In place of calculations or measurements, all entries below give a machine-learned model's estimate of what the named method would yield. Some random noise has been added.

We consider an interstitial N atom paired with P on the As site in cubic BAs, for which the surrogate HSE06 binding energy of the complex (neutral pair from neutral constituents, energy released on pairing) is 1.1 eV.
If you need the relaxed film-substrate work of separation for Pb(111) in contact with B-terminated TaB₂(0001) across an interface containing sulfur at 1.43 monolayer coverage (remark: this method has passed no lab check, and failed one on pairs that react), surrogate r²SCAN+rVV10 gives 0.6 J m⁻².
With the surrogate r2SCAN functional, the solute segregation energy (energy with the dopant at its preferred interface site less that with it in the semiconductor) for an extra niobium atom between lattice sites at the IrGe (MnP type)/Si(111) interface (remark: an idealized interface) works out to about -2.7 eV.
For reference, the surrogate HSE06 E_b for neutral defects (positive if bound) for the (S_P–Sb_In) defect complex in ZB indium(III) phosphide is about 0.86 eV.
For the Eb for neutral pair from neutral constituents (isolated defects minus complex) for the (Ag_{i}–Al_{Hf}) defect complex in ordered Hf0.5Zr0.5O2 (Pc, #7, an ordered alloy), the surrogate HSE06 value is about 5.9 eV.
The predicted solute segregation energy (energy with the dopant at its preferred interface site less that with it in the semiconductor) for antimony substituting for Si at the interface of Pt₃Sn on Si(001) (remark: an idealized interface), using surrogate r2SCAN, is about -1.5 eV.
For the defect-pair binding energy of ML WSe₂ with an empty Se lattice site sitting right next to substitutional sulfur on the Se site (remark: all defects neutral), surrogate HSE06 yields about 0.99 eV.
For the Mo(110)/Mo₂N(001) interface with phosphorus at 0.38 monolayer coverage (remark: not checked against measurements), the relaxed work of separation (impurity left on the energetically preferred surface) expected from surrogate r2SCAN is 2.4 J m⁻².
Property: interfacial dopant segregation energy; system: silicon at a site normally held by Ge at an interface site in the Mo₈P₅ (relaxed from COD 1527600)/Ge(001) stack (remark: an idealized interface); surrogate r2SCAN value: 0.3 eV.
Estimated binding energy (positive if they attract) (between neutral defects) for a defect pair of substitutional In and interstitial C (In_Si–Cᵢ) in Si (surrogate HSE06): about 1.1 eV.
